Task: estimate the ML-r²SCAN+rVV10 result for amorphous Ga63Sb37 oxide (remark: a learned potential made the glass).
Answer: E 110 GPa

Q: What does ML-r²SCAN+rVV10 give for the ZnV<sub>2</sub>O<sub>6</sub>·2H<sub>2</sub>O(131) surface (C2/m)?
A: The IP is 7.46 eV.

Task: estimate the ML-r2SCAN meta-GGA result for the CaPbTi<sub>2</sub>O<sub>6</sub>(110) surface (Pmn2<sub>1</sub>) (from the bulk band edges).
Answer: IP 5.50 eV

Q: What does ML-r2SCAN meta-GGA give for a TiOs/Ge(001) stack?
A: The interface energy is 1.30 J/m².

Q: What does ML-r²SCAN+rVV10 give for C26H38Ho2 (P-1)?
A: The effective mass of holes is 5.0 m0.

Q: What does ML-r²SCAN, quasi-harmonic to first order give for Ta<sub>4</sub>Mo<sub>4</sub>WC (P-6m2)?
A: The r2SCAN-calculated average linear thermal expansivity at T = 300 K is 5.2 ppm/°C.

Task: estimate the ML-r2SCAN meta-GGA result for the neutral Pt vacancy (V<sub>Pt</sub>) in ZrPtP (Pnma) (Pt-rich).
Answer: E<sub>f</sub> 0.93 eV

Q: What does ML-r2SCAN meta-GGA give for melt-quenched amorphous (ZrO<sub>2</sub>)<sub>0.596</sub>(Al<sub>2</sub>O<sub>3</sub>)<sub>0.17</sub>(MgO)<sub>0.234</sub> (remark: a learned potential made the glass)?
A: The zero-frequency dielectric constant is 17.1.

Task: estimate the ML-r2SCAN meta-GGA result for the SrAl<sub>3</sub>Ge<sub>2</sub>(10-2) surface (P2/m).
Answer: electron work function 3.54 eV

Q: What does ML-r2SCAN meta-GGA give for CaIr<sub>2</sub>Ni<sub>3</sub> (P6/mmm)?
A: The shear modulus G is 78 GPa.

Task: estimate the ML-r2SCAN meta-GGA result for ZnInAsSe (Pmm2).
Answer: ion-clamped dielectric constant (r²SCAN) 9.3

Q: What does ML-r²SCAN+rVV10 give for TiMnH<sub>16</sub>C<sub>6</sub>N<sub>2</sub>Cl<sub>8</sub> (P-1)?
A: The electron effective mass m* is 25.1 m0.